A fitted model's guesses for known or invented materials:

ML-DD-RSH-CAM predicts that the Be_Al defect in Ba3Al2F12 (Pnnm) (remark: further charges may be stable) has a (-/0) charge transition level above the VBM of 4.4 eV.
ML-r2SCAN+rVV10 with HSE06 band edges predicts that a RbH(100)/InGaO3(0001) junction has a ΔE_v (RbH relative to InGaO3) of 2.8 eV.
ML-hybrid DFT (HSE06) gives the Se_Cl defect in CsTm(SeO3)Cl2 (P21/c) (remark: further charges may be stable; 4f levels left out) a (-/0) charge transition level above the VBM of 2.8 eV.
ML-r2SCAN with HSE06 band edges predicts that a Ni3Si contact on ZnO(0001) (remark: this method failed a lab check) has a Φ_Bn of 0.1 eV.
an ML model of the study of a defect (r2SCAN, against HSE06's band edges) gives interstitial F in GaTaO3 (P-6m2) (remark: further charges may be stable) an energy of formation of the defect with the Fermi energy at the gap centre, in the growth limit that favours it of 0.4 eV.
ML-DFT (r2SCAN) predicts that SiO2/HfO2 (amorphous, dipole layer: Tm oxide) (remark: a learned potential made the glass; this method failed a lab check; the HfO2 is largely crystalline) has a threshold voltage shift of -0.24 V.
ML-r2SCAN+U predicts that the (100) surface of VB2N4 (C2/c) (from the bulk band edges) has an ionization potential of 5.7 eV.
ML-hybrid DFT (HSE06) predicts that non-crystalline Ge0.1Sb0.09Te0.14S0.67 (remark: a learned potential made the glass) has a predicted electronic band gap ignoring tail states of 2.1 eV.